Estimates for ideal, clean interfaces

Crystal, Method, Work of separation [J/m²]
cubic BeS (110) with an orthorhombic SrHfO3 (001) overlayer, ML-r²SCAN+rVV10, 1.84